Estimates from a network trained on simulations for materials that may not exist:

- Zr3Ge2P (Immm): ML-r2SCAN meta-GGA R at λ = 450 nm 46.5 %
- Pu1 Rb1 S6 Ti1 Zr1 (P312, trigonal): ML-r2SCAN+rVV10 Debye velocity 2.31 km s⁻¹